Output of a DFT surrogate for materials that may not exist:

According to ML-HSE06, on the structure from r2SCAN, Cu3Mn9O16 (copper manganese oxide) [P-4m2] has a high-frequency dielectric constant of 5.9.
At the ML-r2SCAN+U and HSE06 level, Ni3CuSc4La4O16 [P1] shows a high-frequency dielectric constant of 4.5.
According to ML-r2SCAN, KBiP2Se6 [R-3] has an electronic part of the relative permittivity at the r²SCAN level of 6.5.
According to ML-r2SCAN, Sr3GaN3 (strontium gallium nitride) [P63/m] has a high-frequency dielectric constant of 6.0.